Values estimated by a neural network for known or invented materials (not calculations):

ML-r²SCAN run on C11H17NO3 (P1, No. 1) finished: shear modulus = 5.4 GPa
ML-HSE06 with spin–orbit coupling run on Al0.9375Ga0.0625As0.875P0.125/ZnS0.625Te0.375 on GaSb(001) (remark: this method failed a lab check) finished: electron barrier from the first layer into the second = 0.01 eV